Neural-network predictions for real and hypothetical materials (not first-principles results)

compound  symmetry  case  functional  mean electron mass [m_e]
Ba4Mn2F13  R3  -  ML-r2SCAN+U  25.8
CaMg14O7F16  Ibam  -  ML-DFT-r2SCAN  0.50
LuSc3O6  Ia-3  -  ML-DFT-r2SCAN  1.02
Rb2BaTa2O7  I4/mmm  -  ML-DFT-r2SCAN  0.51
RbK3P2O5  P6_3/m  -  ML-DFT-r2SCAN  1.53
GeS  Pnma  -  ML-r2SCAN+rVV10  0.34
Ba24FeMo7O48  P1  -  ML-DFT-r2SCAN  9.8
NdSCl  P21/c  -  ML-r2SCAN+rVV10  1.08
C24H28N2Br6  P-1  -  ML-r2SCAN+rVV10  4.8
Bi3SiS6  P-1  -  ML-r2SCAN+rVV10  0.55
FeClO2  P2/c  -  ML-r2SCAN+U  1.72
Li3BiTe3  R-3  carriers: both  ML-HSE06 with spin-orbit coupling where it matters  0.52